In place of calculations or measurements, all entries below give a machine-learned model's estimate of what the named method would yield. Some random noise has been added.

The ML-predicted r2SCAN data give the dopant segregation energy (best interface site relative to the semiconductor interior, negative if the interface is preferred) for the PdSi/Ge(001) interface with the O interstitial (remark: an idealized interface) as -0.7 eV.
Using ML-predicted r2SCAN, we find that the segregation energy (best interface site versus semiconductor bulk, negative values favour pile-up) for Ga on a host lattice site at the Si(001) face beneath a layer of Zr5Ge3 (remark: an idealized interface) is about -1.5 eV.
System: the nearest-neighbour pair of the Cr_i defect and one Li atom in place of a host Si atom in SiGe, ordered as zinc blende (the real alloy is random) (remark: all defects neutral); functional: ML-predicted HSE06; binding energy: 2.7 eV.
For reference, the ML-predicted HSE06 neutral-interstitial binding energy for a single Mo interstitial added to the vacancy-centred Bi2V cluster in Ge is 2.1 eV.
Based on ML-predicted HSE06, the total binding energy (energy released on assembling the neutral cluster from isolated neutral defects) for a vacancy decorated with three Si and one Zn on adjacent substitutional sites in Ge is estimated at about 1.5 eV.
Going by ML-predicted HSE06, the neutral binding energy (referenced to the two isolated neutral defects, positive if pairing is favoured) for the Nb interstitial and the N_i defect in adjacent positions in the diamond lattice should be about 6.9 eV.
With ML-predicted HSE06, the neutral binding energy (referenced to the two isolated neutral defects, positive if pairing is favoured) for an interstitial N atom adjacent to a single Zn interstitial in SrTiO3 (I4/mcm) is about 3.5 eV.
The ML-predicted r2SCAN data give the best-site segregation energy (interface minus semiconductor interior) for YNi on Ge(110) with an extra B atom between lattice sites at the interface (remark: an idealized interface) as -1.9 eV.
The pair dissociation energy (energy needed to split the neutral pair into isolated neutral defects) that ML-predicted HSE06 assigns to rock-salt MgO containing an interstitial O atom and Mn substituting for Mg as nearest neighbours is about 4.0 eV.
Q: What is the ML-predicted HSE06 binding energy (energy released when two neutral defects form a neutral pair) for the Hf interstitial and substitutional Sn on the Si site in adjacent positions in the Si lattice? A: 0.2 eV.
Going by ML-predicted r2SCAN, the relaxed adhesion energy (work per area to split the interface, minimized over which surface keeps the impurity) for Cu(111) in contact with B-ended aluminium diboride-type ZrB2(0001) across an interface containing 6.6 Ti atoms per square nanometre (remark: not checked against measurements) should be about 3.2 J/m2.
For the pair stabilization energy (energy saved by combining two neutral defects into a neutral complex) of the nearest-neighbour configuration of one Mn atom in an interstitial position and Ta on the Si sublattice in SiGe, ML-predicted HSE06 yields about 1.4 eV.
Within the ML-predicted r2SCAN approximation, the energy of segregation (dopant at the optimal interface site minus dopant in the semiconductor) for an interface between Sb and Ge(110) containing interstitial Li (remark: an idealized interface) takes the value -1.1 eV.
The work of separation after relaxation that ML-predicted r2SCAN+rVV10 assigns to Bi(0001) on tungsten carbide-type TaN(10-10) with F at 0.83 monolayer coverage trapped beneath the film (remark: this method has passed no lab check, and failed one on pairs that react) is about 0.3 J/m².
Result for Au(001) on antifluorite-type Li2O(110) with S impurities at 4.5e14 cm⁻² trapped beneath the film (remark: this method failed a lab check: a work of adhesion's change between two substrates), ML-predicted r2SCAN+rVV10 level, relaxed work of separation: 0.73 J/m2.
